README: all listed values are machine-learned estimates of what the stated method would give and should not be cited as calculations or measurements. Some random noise has been added.

ML-r2SCAN+rVV10 | Rh(111) on monazite-type LaPO4(010) with B at a coverage of 0.67 ML where the two meet (remark: this method failed a lab check: a work of adhesion's change between two substrates) | relaxed adhesion energy (work per area to split the interface, minimized over which surface keeps the impurity) | 0.64 J/m2
For reference, the ML-r2SCAN+rVV10 relaxed film-substrate work of separation for the Ag(001)/W-ended tungsten carbide-type WC(0001) interface after the addition of 2/3 ML of F (remark: this method has passed no lab check, and failed one on pairs that react) is 1.1 J/m².
ML-r2SCAN+rVV10 puts the relaxed adhesion energy (work per area to split the interface, minimized over which surface keeps the impurity) for Pt(111) in contact with YF3(010) (β-YF3 structure) across an interface containing Cr at 1/3 monolayer coverage (remark: this method failed a lab check: a work of adhesion's change between two substrates) at 0.40 J/m².
System: the Au(111)/rutile-type RuO2(100) stack with 3.1 Cr atoms per square nanometre between the layers (remark: this method has passed no lab check, and failed one on pairs that react); functional: ML-r2SCAN+rVV10; relaxed separation work: 1.2 J/m².
For the Rh(111)/Ta-ended tungsten carbide-type TaN(0001) stack with S at 2/3 monolayer coverage between the layers (remark: this method has passed no lab check, and failed one on pairs that react), we find the ML-r2SCAN+rVV10 work of separation to be 1.4 J/m2.
ML-r2SCAN+rVV10 | Mg(0001) bonded to TiN(001) (rock salt structure) with a sheet density of 9.2e14 C atoms per cm² in between (remark: this method has passed no lab check, and failed one on pairs that react) | interfacial work of separation (both surfaces relaxed, impurity retained by the one that binds it more strongly) | 0.28 J/m2
In the case of the Ag(111)/MoSi2(001) (molybdenum disilicide structure) junction incorporating an amount of S equivalent to 1/2 ML (remark: not checked against measurements), the interfacial work of separation (both surfaces relaxed, impurity retained by the one that binds it more strongly) from ML-r2SCAN is 0.5 J/m2.
Our ML-r2SCAN estimate of the relaxed separation work for NiAl(110) on Si-ended CoSi(111) (FeSi structure) with 3.8e14 S atoms per square centimetre between them (remark: not checked against measurements) is about 0.90 J/m².
The table lists the ML-r2SCAN+rVV10 work of separation for NiSi(111) (MnP structure) coated with Sb(0001), with an amount of S equivalent to 1.14 ML at the boundary (remark: this method has passed no lab check, and failed one on pairs that react) as about 0.4 J/m².
For CuAu(101) in contact with rock salt-type TaN(110) across an interface containing 4.9 atoms of F per square nanometre (remark: this method has passed no lab check, and failed one on pairs that react), the film-substrate work of separation (including relaxation, with the impurity remaining on the surface where it is more stable) at the ML-r2SCAN+rVV10 level of theory is about 0.5 J/m².
Estimated work of adhesion (energy per area to part the interface into relaxed surfaces, leaving the impurity where the energy is lower) for the Sn(100)/W-ended tungsten carbide-type WC(0001) boundary decorated with 7.4e14 O atoms per square centimetre (remark: this method has passed no lab check, and failed one on pairs that react) (ML-r2SCAN+rVV10): 0.87 J/m².
Checked the ML-r2SCAN relaxed work of separation (cost per unit area of detaching the film, with the impurity on the more favourable face) for an interface holding 13.8 atoms/nm² of O between Cu(001) and VSi-ended V3Si(001) (A15 structure) (remark: not checked against measurements) and got 0.8 J/m2.
ML-r2SCAN predicts the separation energy per unit area (after relaxation, impurity kept on the side that minimizes the energy) for Nb(110) on rock salt-type TiN(001) with a sheet density of 3.4e14 H atoms per cm² trapped beneath the film (remark: not checked against measurements) to be 2.0 J/m².
Entry for a layer of Ag(001) on a substrate of V-ended cubic perovskite-type SrVO3(001) with Cr at a dose of 6.9e14 cm^-2 sandwiched between them (remark: this method has passed no lab check, and failed one on pairs that react): ML-r2SCAN+rVV10 separation energy per unit area (after relaxation, impurity kept on the side that minimizes the energy) = 1.79 J/m2.
Based on ML-r2SCAN, the work of separation for the Ag(111)-on-NiGe(111) (MnP structure) interface carrying 1.2e15 atoms/cm² of F (remark: not checked against measurements) is estimated at about 1.0 J/m2.
ML-r2SCAN relaxed film-substrate work of separation for Ag(001) on anti-rutile-type Ti2N(101) with Zr impurities at 1.1e15 cm⁻² where the two meet (remark: not checked against measurements): 2.7 J/m².
